Estimated by a model fitted to DFT

compound, space group, system, functional, result
anatase titanium dioxide, I4_1/amd, F_O–C_i complex, ML-HSE, binding energy (positive if they attract) (F_O(+1) + C_i(-1) + e⁻ → F_O–C_i(-1)) 0.29 eV
monoclinic ordered Hf0.5Zr0.5O2, Pc, "Al_Hf–Mn_Hf complex, atomically ordered alloy", estimated HSE, binding energy (positive if they attract) (Fermi level at mid-gap) 0.07 eV
alpha-alumina, R-3c, Zr_Al–Fe_i complex, ML-predicted HSE, binding energy (positive if they attract) (between neutral defects) 1.01 eV
aluminum nitride, -, Sc_Al–Fe_i complex, ML-HSE, binding energy (positive if they attract) (Sc_Al(0) + Fe_i(+2) → Sc_Al–Fe_i(+2)) 0.27 eV
indium phosphide, -, B_In–Se_P complex, estimated HSE, binding energy (positive if they attract) (B_In(0) + Se_P(+1) → B_In–Se_P(+1)) 0 eV
HfO2, Pca21, P on Hf's site next to Sc on Hf's site, estimated HSE, binding energy (positive if they attract) (P_Hf(+1) + Sc_Hf(+1) → P_Hf–Sc_Hf(+2)) 0.5 eV
cubic indium oxide, -, Mg_In–S_O complex, ML-HSE, binding energy (positive if they attract) (Fermi level at the conduction band's bottom) 0.23 eV
fluorite calcium fluoride, -, As_Ca–Ta_Ca complex, surrogate HSE, binding energy (positive if they attract) (As_Ca(+1) + Ta_Ca(+2) → As_Ca–Ta_Ca(+3)) -0.01 eV
tetragonal hafnium silicate, I4_1/amd, Cu_i–N_i complex, ML-predicted HSE, binding energy (positive if they attract) (Cu_i(+1) + N_i(+1) → Cu_i–N_i(+2)) 0.38 eV
diamond-cubic Ge, Fd-3m, Mg on Ge's site next to a vacancy of Ge, surrogate HSE, binding energy (positive if they attract) (Mg_Ge(-2) + v_Ge(0) → Mg_Ge–v_Ge(-2)) 1.42 eV
A-type lanthanum oxide, -, Te_O–V_O complex, surrogate HSE, binding energy (positive if they attract) (Te_O(0) + v_O(+1) → Te_O–v_O(+1)) 0.79 eV
wurtzite GaN, P63mc, interstitial Cl next to interstitial Ga, ML-HSE, binding energy (positive if they attract) (between neutral defects) 1.92 eV
2H-molybdenum disulfide, -, Mn_i–Ni_i complex, estimated HSE, binding energy (positive if they attract) (Mn_i(0) + Ni_i(0) → Mn_i–Ni_i(0)) 0.29 eV
antiferrodistortive strontium titanate, -, Cd_Ti–Cu_i complex, ML-predicted HSE, binding energy (positive if they attract) (Cd_Ti(-2) + Cu_i(+2) → Cd_Ti–Cu_i(0)) 0.41 eV
silicon, -, Fe_i–H_i complex, estimated HSE, binding energy (positive if they attract) (Fe_i(0) + H_i(+1) → Fe_i–H_i(+1)) 0.71 eV
4H-silicon carbide, -, pair made of the vanadium interstitial and the vanadium interstitial, ML-estimated HSE, binding energy (positive if they attract) (vanadium_i(+2) + vanadium_i(+2) → vanadium_i–vanadium_i(+4)) -0.72 eV
rutile germanium dioxide, -, Zn_Ge–Be_i complex, ML-predicted HSE, binding energy (positive if they attract) (Fermi level at the valence band's top) 0.52 eV
alpha-quartz silica, -, Sn_Si–Sn_Si complex, ML-estimated HSE, binding energy (positive if they attract) (Sn_Si(-1) + Sn_Si(0) → Sn_Si–Sn_Si(-1)) 0.13 eV
fluorite ceria, -, Cl_O–Te_O complex, estimated HSE, binding energy (positive if they attract) (Cl_O(+1) + Te_O(+4) → Cl_O–Te_O(+5)) 0.22 eV
β-Ga2O3, C2/m, N on O's site next to interstitial N, surrogate HSE, binding energy (positive if they attract) (N_O(+1) + N_i(+2) → N_O–N_i(+3)) 0.75 eV
c-boron nitride, -, Hf_B–Cl_i complex, surrogate HSE, binding energy (positive if they attract) (Hf_B(+1) + Cl_i(+1) → Hf_B–Cl_i(+2)) -0.14 eV
zinc-blende GaAs, F-43m, Re on Ga's site next to Si on As's site, ML-HSE, binding energy (positive if they attract) (between neutral defects) 1.21 eV
InGaZnO4, P2/m, "Al on Zn's site next to Ti on Ga's site, an ordered alloy", surrogate HSE, binding energy (positive if they attract) (Al_Zn(+1) + Ti_Ga(+1) → Al_Zn–Ti_Ga(+2)) -0.28 eV
β-silicon nitride, -, Sn_Si–Mn_i complex, estimated HSE, binding energy (positive if they attract) (Sn_Si(-2) + Mn_i(0) → Sn_Si–Mn_i(-2)) 0.67 eV
alpha-tin monoxide, P4/nmm, Sc_Sn–Li_i complex, surrogate HSE, binding energy (positive if they attract) (Fermi level at the valence band's top) -0.15 eV
cubic zinc sulfide, -, In_Zn–Zr_Zn complex, ML-predicted HSE, binding energy (positive if they attract) (In_Zn(+1) + Zr_Zn(+2) → In_Zn–Zr_Zn(+3)) -0.72 eV
zinc-blende AlAs, F-43m, La on Al's site next to interstitial H, ML-estimated HSE, binding energy (positive if they attract) (La_Al(0) + H_i(+1) → La_Al–H_i(+1)) 0.42 eV
zinc-blende CdTe, F-43m, Ba on Cd's site next to Br on Te's site, estimated HSE, binding energy (positive if they attract) (Ba_Cd(0) + Br_Te(+1) → Ba_Cd–Br_Te(+1)) 0.35 eV
CuAu-I ordered InGaAs2, P-4m2, "Nb on In's site next to interstitial O, an ordered alloy", surrogate HSE, binding energy (positive if they attract) (Nb_In(+2) + O_i(0) → Nb_In–O_i(+2)) 0.34 eV
monoclinic ZrO2, P21/c, Mg on Zr's site next to Y on Zr's site, estimated HSE, binding energy (positive if they attract) (Fermi level at the conduction band's bottom) -0.25 eV
wurtzite beryllium oxide, -, F_O–W_Be complex, ML-estimated HSE, binding energy (positive if they attract) (F_O(-1) + W_Be(-3) → F_O–W_Be(-4)) 2.35 eV
rutile SnO2, P42/mnm, Al on Sn's site next to Mo on Sn's site, estimated HSE, binding energy (positive if they attract) (Al_Sn(-1) + Mo_Sn(+2) → Al_Sn–Mo_Sn(+1)) 1.04 eV